## junction between Si1−xGex (x = 0.46875) and Ge on ZnSe0.9375Te0.0625(110)
ML-HSE06 + SOC results
remark: this method failed a lab check
electron barrier from the first layer into the second: 0.15 eV

## junction between In0.0625Al0.9375As0.3125P0.6875 and GaSb on InP(001)
ML-HSE06 + SOC results
remark: this method failed a lab check
electron barrier from the first layer into the second: 0.52 eV